Estimates from a network trained on simulations for real and hypothetical materials (not first-principles results):

crystal  method  unrelaxed work of separation [J/m²]
ML MoSi2N4/cobalt(10-10) interface  ML-r²SCAN+rVV10  0.55
ML bismuth selenide/titanium diselenide interface  ML-r²SCAN+rVV10  0.25
ML α-In2Se3 (tetrahedral indium down)/palladium(100) interface  ML-r²SCAN+rVV10  1.85
monolayer InSe on RuAl(110)  ML-r²SCAN+rVV10  2.50
ML hafnium disulfide/thallium(0001) interface  ML-r²SCAN+rVV10  0.56
ML hafnium diselenide/titanium carbide (100) interface  ML-r²SCAN+rVV10  0.48
ML zirconium trisulfide/nickel ditelluride interface  ML-r²SCAN+rVV10  0.30
ML molybdenum disulfide/antimony(01-12) interface  ML-r²SCAN+rVV10  0.36